Estimated by a model fitted to DFT

- Ag(110) (Fm-3m) grown on YGa2(11-20) (P6/mmm): estimated r2SCAN+rVV10 work of separation W_sep 2 J m-2
- Zr2InN(0001) (P6_3/mmc) grown on Ir(100) (Fm-3m): estimated r2SCAN+rVV10 work of separation W_sep 6.7 J m-2
- Tl(0001)/Li3PO4(110) interface: estimated r2SCAN+rVV10 (remark: this method failed a lab check: a work of adhesion's change between two substrates) work of separation W_sep 0.3 J m-2
- NdCd(111) (Pm-3m) grown on BeO(0001)B (P6_3mc): estimated r2SCAN+rVV10 (remark: this method failed a lab check: work of separation) work of separation W_sep 2.2 J m-2